| Crystal | Symmetry | Case | Functional | Remark | Result |
|---|---|---|---|---|---|
| R-3m Sb2Te3(0001) on Fm-3m NaF(100) | - | - | ML-r²SCAN+rVV10 | this method failed a lab check | work of separation 0.20 J/m2 |
| Li4ZrTe3As4S7 | Aea2 | - | ML-DFT (r2SCAN) | - | ion-clamped dielectric constant 11.0 |
| amorphous Ba31.9Zr7.4Pb6.9O53.7 | - | - | ML-r²SCAN+rVV10 | a learned potential made the glass | E 41.7 GPa |
| Ni alloyed with Zn (T = 600 K) | - | - | ML-DFT (r2SCAN) | - | free energy of solute segregation to grain boundaries -0.17 eV |
| amorphous Si53Y30Mg17 oxide | - | - | ML-hybrid DFT (HSE06) | a learned potential made the glass | estimated electronic gap counting tail states 5.67 eV |
| I4/mcm Ta2Si(211) on F-43m AlP(110) | - | - | ML-r²SCAN+rVV10 with HSE06 band edges | this method failed a lab check | E_c − E_F at the interface 0.55 eV |
| BaNiSn2 | Cmcm | - | ML-DFT (r2SCAN) | - | G-modulus 30.9 GPa |
| Sc2Ni2Mn | Immm | - | ML-DFT (r2SCAN) | - | G-modulus 41.2 GPa |
| YMn6Ga2Au5 | Cm | - | ML-DFT (r2SCAN) | - | enthalpy of formation -0.37 eV/atom |
| Rb4SBr2 | I-42d | - | ML-r²SCAN+rVV10 | - | effective mass of a hole (m*_h) 9.0 m_e |
| CaPtGa2 | Cmcm | Ga_Pt + Pt_Ga antisite pair, charge: 0 | ML-DFT (r2SCAN) | - | antisite pair formation energy (nearby sites) 1.16 eV |
| La2AsSn2(111) surface | C2/m | - | ML-DFT (r2SCAN) | - | electron work function 3.49 eV |
| Tl2NiPt2Se4 | Fmmm | - | ML-r²SCAN+rVV10 | - | electron band mass 0.50 m_e |
| TiO2(101) (P42/mnm) on orthorhombic TcP3(100) | - | - | ML-r²SCAN+rVV10 | this method failed a lab check | work of separation 1.20 J/m2 |
| orthorhombic Ni3B(001) on rhombohedral SrNiF6(11-20) | - | - | ML-r²SCAN+rVV10 | this method failed a lab check | work of separation 2.26 J/m2 |
| amorphous La87Hf7Zr6 oxide | - | - | ML-r²SCAN+rVV10 | a learned potential made the glass | mass per unit volume 6.40 g/cm^3 |
| BiInTeO6 | P-31c | - | ML-hybrid DFT (HSE06) | - | ion-clamped dielectric constant 4.51 |
| Lu4CrInS2O7 | P2 | - | ML-DFT (r2SCAN) | - | average LTC at 300 K excluding isotope scattering, from r2SCAN Boltzmann transport calculations 6.0 W/m-K |
| Ra2Mg3GeS12 | P-1 | - | ML-r²SCAN+rVV10 | - | estimated band gap 2.44 eV |
| SnSiAs2 | P2/m | - | ML-DFT (r2SCAN) | - | enthalpy of formation -0.11 eV/atom |
| SnSe(100) (Pnma) contacted by TiSi2(010) (Fddd) | - | - | ML-r²SCAN+rVV10 with HSE06 band edges | this method failed a lab check | E_c − E_F at the interface 0.28 eV |
| SrPtSi2(111) surface | Cmcm | - | ML-DFT (r2SCAN) | - | electron work function 3.71 eV |
| TiIrAl3 | Pm-3m | (221) surface | ML-r²SCAN+rVV10 | - | surface energy σ 1.93 J/m2 |
| crystalline NbZrC2 on top of HfO2, interfacial oxygen 7 nm⁻² | - | - | ML-DFT (r2SCAN) | a learned potential made the glass | work of adhesion W_ad for rigid separation 2.59 J/m2 |